These calculated values have been blurred a little, so none is exact

We ran approximate HSE06 on a Si atom occupying an In site paired with W at an In site in bixbyite In2O3 and found that its binding energy (positive if they attract) (Si_In(+1) + W_In(+3) → Si_In–W_In(+4)) is -0.1 eV.
When Ga substituting for Si as a nearest neighbour of an interstitial H atom in diamond cubic Si (space group Fd-3m) is calculated with approximate HSE06, the complex binding energy with E_F at the conduction band's bottom is -0.09 eV.